Within ML-r2SCAN+rVV10, Ce7H15PO10Zn (Cm) is found to have an average electron effective mass of 16 m_0. the SrSnO₃/BaSn₀.₂₅Ti₀.₇₅O₃ heterojunction, pseudomorphic on PrScO₃(001) was studied in an ML model of a dielectric-dependent hybrid + SOC (remark: this method failed a lab check), where its E_c(second layer) - E_c(first layer) equals -0.2 eV. The (110) surface of Sr₅P₄ (Cmce) (from the bulk band edges) was studied in ML-HSE06 hybrid DFT, where its VBM depth below vacuum equals 3.2 eV. Within ML-r2SCAN+rVV10, the (01-15) surface of CoAl₆ (R-3) is found to have an E_surf of 1.2 J/m2.